Compound	Symmetry	Functional	Effective mass of electrons [m₀]
Cu$_{2}$CdSnTe$_{2}$S$_{2}$	No. 5	ML-r2SCAN, without spin-orbit coupling, over all directions	0.092
Mn3FeO4	C2/m	ML-r2SCAN+U	0.37